BaRhNi6 [P4/mmm] was studied in ML-DFT-r2SCAN, where its free-carrier plasma frequency equals 3.57 eV.
Within ML-r2SCAN and r2SCAN+rVV10, HgAl2Te2Se2 [P1] is found to have a static ε_r of 11.6.
Within ML-RPBE, a (10-10) slab of RuAgSb2 [P-3m1] is found to have a RPBE E_ad(NH2) of 0.39 eV.
Within ML-r2SCAN+rVV10 with HSE06 band edges, GaAs(100) covered by Si(111) is found to have a hole barrier from Si into GaAs of 0.01 eV.
Zn0.125Mg0.875S/ZnSe0.75Te0.25 on GaAs(001) was studied in ML-HSE06 + SOC (remark: this method failed a lab check), where its hole barrier from Zn0.125Mg0.875S into ZnSe0.75Te0.25 equals -1.97 eV.
Na(110) on PbWO4(101) (scheelite structure) was studied in ML-r2SCAN+rVV10 (remark: this method failed a lab check), where its work of separation (WoS) equals 0.62 J/m2.
Within ML-r2SCAN+rVV10, CdAu2SiSe2S2 [C2] is found to have a formation energy of -0.40 eV per atom.
AlO(NO3) [Pcca] was studied in ML-r2SCAN+rVV10 (remark: without LO-TO splitting), where its top zone-centre optical mode equals 1647 cm^-1.
CaMgSe2 [P-4m2] (temperature: 300) was studied in ML-DFT-r2SCAN, where its mean κ_lat at 300 K with no phonon–isotope scattering (r2SCAN phonon BTE) equals 7.5 W/mK.
Within ML-DFT-r2SCAN, In–As–P–Se glass (32 at.% In, 23 at.% As, 10 at.% P and 35 at.% Se) (remark: a learned potential made the glass) is found to have a total dielectric constant (electronic + ionic) of 18.5.
ScAlBi2 [P-6] was studied in ML-r2SCAN+rVV10, where its formation energy equals -0.30 eV per atom.
A (1 1 -1) slab of Ti3NbC [C2/m] was studied in ML-DFT (LDA), where its vacuum work function equals 3.96 eV.